A fitted model's guesses

* amorphous SiSrTaOxNy (Si:Sr:Ta = 67:27:6, O:N = 87:13): ML-DFT-HSE06 (remark: a learned potential made the glass) predicted band gap including tail states 4.51 eV
* amorphous Y54Al28Ti13Hg5 oxide: ML-DFT-HSE06 (remark: a learned potential made the glass) predicted band gap including tail states 4.60 eV
* amorphous Si0.09Sb0.09S0.82: ML-r²SCAN+D3 (remark: a learned potential made the glass) predicted bandgap without tail states 2.06 eV
* amorphous Sb14Ge12As9Se65: ML-r²SCAN+D3 (remark: a learned potential made the glass) predicted bandgap without tail states 1.69 eV
* amorphous Ge0.18Si0.09Se0.51S0.22: ML-DFT-HSE06 (remark: a learned potential made the glass) predicted bandgap without tail states 2.63 eV
* amorphous Ti0.68Sr0.23Si0.09O1.77: ML-DFT-HSE06 (remark: a learned potential made the glass) predicted band gap including tail states 4.22 eV
* amorphous SiTaOxNy (Si:Ta = 73:27, O:N = 76:24): ML-DFT-r2SCAN (remark: a learned potential made the glass) predicted band gap including tail states 2.54 eV
* amorphous Y0.48Si0.41Sc0.07Al0.04O1.705: ML-DFT-HSE06 (remark: a learned potential made the glass) predicted band gap including tail states 5.63 eV